Estimated by a model fitted to DFT

* CuAu (101)/MnP-structured IrSi (011): ML-r2SCAN+rVV10 (remark: this method has passed no lab check, and failed one on pairs that react) interface separation energy 2.57 J/m²
* P-3m1 PtSe2(0001) on Fdd2 PdF4(110): ML-r2SCAN+rVV10 (remark: this method failed a lab check: work of separation) work of separation per unit area 0.66 J/m²
* Pmn21 AgCu2PS4(010) on Cmc21 K2Se3(110): ML-r2SCAN+rVV10 work of separation per unit area 0.51 J/m²
* Hf (0001)/wurtzite-structured AlN (10−10): ML-r2SCAN+rVV10 (remark: this method failed its lab check) interface separation energy 2.84 J/m²
* cubic NiAl (110)/hexagonal CrSb (0001): ML-r2SCAN+rVV10 work of separation per unit area 2.15 J/m²
* body-centered tetragonal In (101)/orthorhombic SrH2 (011): ML-r2SCAN+rVV10 (remark: this method failed a lab check: work of separation) work of separation per unit area 0.82 J/m²
* hexagonal NbN (10-10)/rhombohedral PtTe (0001): ML-r2SCAN+rVV10 work of separation per unit area 0.46 J/m²
* hexagonal Hf2S (10-12)/monoclinic Ni3Sn4 (100): ML-r2SCAN+rVV10 work of separation per unit area 3.58 J/m²